Q: What does ML-r2SCAN+rVV10 give for Y(0001) on RuB2(110) (ruthenium diboride structure)?
A: The interfacial distance is 1.87 angstrom.

Task: estimate the ML-r2SCAN+rVV10 result for RuAl(110)/rock salt-type VN(001).
Answer: interfacial distance 1.96 angstrom

Q: What does ML-r2SCAN+rVV10 give for Cr(110)/fluorite-type NiSi2(110)?
A: The interfacial distance is 2.04 angstrom.

Task: estimate the ML-r2SCAN+rVV10 result for NiAl(110) on B-ended TiB2(0001) (aluminium diboride structure).
Answer: interfacial distance 1.81 angstrom

Q: What does ML-r2SCAN+rVV10 give for CoAl(110)/C-terminated tungsten carbide-type MoC(0001)?
A: The interfacial distance is 1.32 angstrom.

Task: estimate the ML-r2SCAN+rVV10 result for Cr(110)/Sn-terminated orthorhombic perovskite-type SrSnO3(010).
Answer: interfacial distance 1.25 angstrom

Task: estimate the ML-r2SCAN+rVV10 result for Cu3Au(111)/anti-rutile-type Ti2N(101).
Answer: interfacial distance 1.94 angstrom

Q: What does ML-r2SCAN+rVV10 give for Ir(111) on SrF2(110) (fluorite structure)?
A: The interfacial distance is 2.42 angstrom.